Surrogate-model predictions

Al2O3 in R-3c, Ni in interstitial configuration [+1], corundum by ML-r2SCAN → migration barrier 2.03 eV
C, Ni_C + V_C complex with charge 0, diamond-cubic by surrogate HSE06 → migration barrier 7.94 eV
3C-SiC in F4̄3m, vanadium hopping between interstitial positions, neutral charge state by surrogate HSE06 → migration barrier 2.59 eV
rhombohedral LiTaO3, interstitial As atom in the -1 charge state by ML-predicted r2SCAN → diffusion barrier 0.71 eV
InP in F-43m, +3 state of Al(i), zinc-blende by ML-r2SCAN → hopping barrier for long-range diffusion 1.42 eV
HfO2 in P21/c, +3 state of the P interstitial, monoclinic by ML-estimated r2SCAN → hopping barrier for long-range diffusion 2.51 eV
zinc-blende GaP, -2 state of substitutional Si on the Ga sublattice diffusing with a Ga vacancy by surrogate r2SCAN → migration barrier 2.55 eV
ZnS, interstitially diffusing La carrying total charge +3, zinc-blende by estimated HSE06 → kinetic barrier to long-range diffusion 1.31 eV